Values estimated by a neural network for known or invented materials:

Within ML-r2SCAN meta-GGA, the (10-10) face of Ga2Al in P63/mmc is found to have a work function φ of 4.21 eV. Ba3AlO5 in I4/mcm was studied in ML-r2SCAN meta-GGA, where its ħω_p equals 1.20 eV.